Neural-network predictions for materials that may not exist.

SrAl2H2 [P-6m2] by ML-DFT (r2SCAN) (remark: without LO-TO splitting) → highest phonon wavenumber at q = 0 (without LO–TO splitting) 1467 cm⁻¹
film of Sn(100) on BiOCl(001) (matlockite structure) by ML-r2SCAN+rVV10 with HSE06 band edges → Schottky barrier Φn -0.08 eV
PbGe2O6 [P-31m] by ML-DFT (r2SCAN) (remark: without LO-TO splitting) → highest phonon wavenumber at q = 0 (without LO–TO splitting) 712 cm⁻¹
BaUHfS6 [P-31c] by ML-r2SCAN+rVV10 → predicted electronic band gap 1.21 eV